{"formula": "titanium(IV) sulfate", "sg": "R3", "xc": "ML-HSE06", "estimated band gap [eV]": 3.98}
{"formula": "InAl2As3", "sg": "Cc", "xc": "ML-LDA", "compression modulus [GPa]": 73}